Values estimated by a neural network for materials that may not exist (not simulated directly)

Q: What does ML-r2SCAN give for a single aluminum impurity atom in bcc Pt?
A: The dissolution energy from the elemental solute is -3.00 eV.

Q: What does ML-r2SCAN give for Tl in hcp Co at 650 K?
A: The free energy of solute segregation to grain boundaries is -0.82 eV.

Q: What does ML-r2SCAN0 give for hexagonal AcAgO₂ [P6₃/mmc]?
A: The E_f is -2.41 eV atom⁻¹.

Q: What does ML-r2SCAN give for orthorhombic PbSiC₂ [Pna2₁]?
A: The bulk modulus B_0 is 154 GPa.

Q: What does ML-r2SCAN+rVV10 give for a hexagonal LaCu₂(101̄1)/fcc Ni(111) stack (remark: this method failed a lab check)?
A: The work of separation is 3.15 J/m^2.

Q: What does ML-r2SCAN give for Ag with I in solid solution (550 K)?
A: The free energy of solute segregation to grain boundaries is -0.64 eV.

Task: estimate the ML-r2SCAN result for trigonal Na₄CoTeS₄ [P3m1].
Answer: predicted bandgap 0.12 eV

Task: estimate the ML-r2SCAN+rVV10 result for amorphous Nb₀.₅Hf₀.₃₈Sr₀.₁₂OxNy (N/(N+O) = 0.13) (remark: a learned potential made the glass).
Answer: E 106 GPa